Approximate values from a learned model for real and hypothetical materials:

We ran ML-r2SCAN+U on triclinic hafnium cobalt palladium fluoride Hf2Co3PdF18 (P1, No. 1) (temp. 300 K) and found that its phonon thermal conductivity of the isotopically pure crystal is 1.80 W m-1 K-1.

We ran ML-r2SCAN and r2SCAN+rVV10 on HgMgTeSe (I212121) and found that its static dielectric constant κ is 13.0.

We ran ML-r2SCAN+rVV10 with HSE06 band edges on a NdGa2(10-12)/Y2GeO5(110) stack (remark: this method failed a lab check; 4f levels left out) and found that its n-type Schottky barrier height is 1.19 eV.

We ran ML-DFT (r2SCAN) on monoclinic B6C2La3N(101) (C2/m, No. 12) and found that its work function φ is 2.69 eV.

When orthorhombic AgF3Ge (Pnma, No. 62) is calculated with ML-DFT (r2SCAN) (remark: without LO-TO splitting), the highest optical phonon frequency at Γ is 520 cm^-1.

When the Al0.3125Ga0.6875As0.0625Sb0.9375/AlSb heterojunction (substrate: InAs(001)) is calculated with ML-HSE06 + spin-orbit coupling (remark: this method failed a lab check), the barrier height for electrons going from Al0.3125Ga0.6875As0.0625Sb0.9375 to AlSb is 0.19 eV.

We ran ML-DFT (r2SCAN) on the (100) face of cubic FeRu intermetallic (Pm-3m, No. 221) and found that its surface energy is 2.87 J/m^2.

We ran ML-DFT (r2SCAN) on TiAl2 on ZnS(001) and found that its interfacial energy is 0.56 J/m^2.

When the (011) surface of Pt5Zn4Al (Pmmm) is calculated with ML-DFT (r2SCAN), the work function φ is 4.79 eV.

We ran ML-RPBE on hexagonal holmium scandium boride HoScB4(21-30) (P6/mmm, No. 191) and found that its CH3 adsorption energy using the revised PBE functional of Hammer, Hansen and Nørskov is -0.20 eV.

We ran ML-DFT (r2SCAN) on tetragonal Sr2LaZn intermetallic (P4mm, No. 99) and found that its shear modulus is 14.1 GPa.

We ran ML-r2SCAN+rVV10 on the (101) surface of BaGd2Te4 (Pnma) and found that its E_vac − E_VBM is 5.05 eV.

When the KHoS2(10-14)/MgF2(110) interface, coincidence cell 2 is calculated with ML-r2SCAN+rVV10 with HSE06 band edges (remark: 4f levels left out), the barrier height for holes going from KHoS2 to MgF2 is 5.31 eV.

When orthorhombic FeGa4La4NiPd6 (Cmmm, No. 65) is calculated with ML-DFT (r2SCAN), the predicted bandgap energy is 0.00 eV.

When tetragonal Cl2Hg2O2Sr (P4/mbm, No. 127) is calculated with ML-hybrid DFT (HSE06), the high-frequency dielectric constant is 3.88.

We ran ML-r2SCAN+rVV10 on triclinic AlCa4InMgSe7 (P-1, No. 2) and found that its predicted bandgap energy is 1.65 eV.